ML-r2SCAN+rVV10 with HSE06 band edges predicts that an α-Pt2Si(112)/monoclinic ZnSiO3(010) stack (remark: this method failed a lab check) has a barrier height ΦBn of 2.27 eV.
ML-r2SCAN+rVV10 predicts that the (001) facet of tetragonal BAlSeCl4 in I-4 has a valence band maximum below the vacuum level of 7.18 eV.
ML-DFT (r2SCAN) predicts that tetragonal PdCuLa4 in P41 has a bulk modulus B0 of 41.3 GPa.
ML-r2SCAN with HSE06's shift predicts that amorphous Te65Zr22Sc7Si6 oxide (remark: a learned potential made the glass; this method failed a lab check) has a predicted Tauc band gap of 3.76 eV.
ML-DFT (r2SCAN) gives the (110) facet of orthorhombic LiSi2N3 in Cmc21 (from the bulk band edges) a valence band maximum below the vacuum level of 5.86 eV.
ML-r2SCAN+rVV10 with HSE06 band edges gives a hexagonal TaSi2(0001)/rhombohedral RbNdSe2(10-14) stack (remark: this method failed a lab check; 4f levels left out) a barrier height ΦBn of 0.72 eV.
an ML model of a learned potential gives non-crystalline S-Ge-Al (32 at.% Ge and 9 at.% Al, balance S) a mass per unit volume of 2.99 g/cm^3.
ML-r2SCAN+U gives orthorhombic CdFe2O5 in Cmc21 a G of 41.5 GPa.
ML-r2SCAN+rVV10 with HSE06 band edges predicts that the 1L-ZrNCl/NiTe2 interface (remark: this method failed a lab check) has a barrier height ΦBn of 0.25 eV.
ML-r2SCAN+rVV10 predicts that triclinic Pb18H34CaS4O14 in P-1 has an effective mass of holes of 2.70 m₀.
ML-r2SCAN+rVV10 with HSE06 band edges gives F-43m GaAs(100) on Fm-3m K2S(110) a valence band offset Ev(film) − Ev(substrate) of 1.80 eV.
ML-DFT (r2SCAN) predicts that the (010) surface of Ca2PdY2O4(BO3)2 in P21/c has a valence band maximum below the vacuum level of 5.55 eV.
ML-DFT (r2SCAN) predicts that CdBe3Se4 in P-4m2 has a ΔEf of -0.84 eV atom⁻¹.
ML-r2SCAN+rVV10 gives Ra3As2Br in C2/c an effective mass of holes of 3.05 m₀.
ML-DFT (r2SCAN) predicts that a neutral Vac_{Mo} center in triclinic Mo2Ni3O9 in P-1 (Mo-rich regime) has a ΔEf of 10.70 eV.
ML-DFT (r2SCAN) gives triclinic Ga3In4TlY6Ba2As5 in P1 a ΔEf of -1.00 eV atom⁻¹.
ML-DFT (r2SCAN) predicts that rhombohedral La6CBi2 in R-3 has a G of 18.4 GPa.
ML-DFT (r2SCAN) gives triclinic Sr3Sn3Ge4Te2Pd12 in P1 a bulk modulus B0 of 88 GPa.
ML-r2SCAN+rVV10 gives amorphous Si40Al31Sr29 oxide (remark: a learned potential made the glass) a density (d) of 3.20 g/cm^3.
ML-r2SCAN+rVV10 predicts that tetragonal TaCu2LiTe4 in P-42m has a predicted energy gap of 1.32 eV.
ML-r2SCAN and r2SCAN+rVV10 predicts that tetragonal ZnHgMg2Se4 in I-42m has a clamped-ion dielectric permittivity ε(∞) of 5.89.
ML-DFT (r2SCAN) predicts that a neutral Vac_{In} center in tetragonal In9Ir2Sr in I-42m (In-rich regime) has a ΔEf of 0.88 eV.
ML-DFT (r2SCAN) predicts that trigonal HfRh2Sr4O9 in P321 has an electron effective mass m* of 8.5 m₀.
ML-r2SCAN+rVV10 gives MgWMo2Se6 in Cmcm a bulk modulus B0 of 65 GPa.